{"compound": "BeMgSn2P4", "space_group": "P3m1, #156", "system": "at 300 K", "method": "ML-r2SCAN+rVV10", "specific-heat-weighted anharmonic phonon linewidth in percent of frequency": 0.6}
{"compound": "Ca2CuAg", "space_group": "Pmn2_1, #31", "method": "ML-r2SCAN meta-GGA", "longitudinal wave speed cL [km s⁻¹]": 3.9}
{"compound": "C14H20CoN18Te2", "space_group": "P-1", "method": "ML-r2SCAN+rVV10", "energy offset ΔE to the next same-spin valence band [eV]": 0.11}
{"compound": "Cs2NaGa3F12", "space_group": "R-3m", "method": "an ML model of an independent-particle absorption spectrum (r2SCAN, shifted to HSE06's gap)", "optical constant n at 589 nm": 1.4}
{"compound": "Ti5NbRu4", "space_group": "P4/mmm, #123", "method": "ML-r2SCAN meta-GGA", "C13 [GPa]": 121}
{"compound": "LaMg2Zr4CrN8", "space_group": "I4/mmm, #139", "method": "ML-r2SCAN meta-GGA", "αs (opaque sample) [%]": 65}
{"compound": "BiLaV2O8", "space_group": "I-4m2, #119", "method": "ML-r2SCAN meta-GGA", "m* of holes parallel to the (001) plane [mₑ]": 1.9}
{"compound": "VRu4Ga3", "space_group": "I4/mmm, #139", "method": "ML-r2SCAN meta-GGA", "E-modulus [GPa]": 298}
{"compound": "C6H5O4N3", "space_group": "P-1, #2", "method": "ML-r2SCAN+rVV10 and r2SCAN", "C13 [GPa]": 14}
{"compound": "Rh4CuGa5", "space_group": "P4/mmm", "method": "ML-r2SCAN meta-GGA", "energy of the lowest plasmon mode [eV]": 19}
{"compound": "interface between LaIr2 and GaN(000-1)", "method": "ML-r2SCAN with HSE06 band edges", "remark": "this method failed a lab check", "ΦBp [eV]": 1.8}
{"compound": "Sc2RhSnSi", "space_group": "C2/m, #12", "method": "ML-r2SCAN meta-GGA", "ν": 0.28}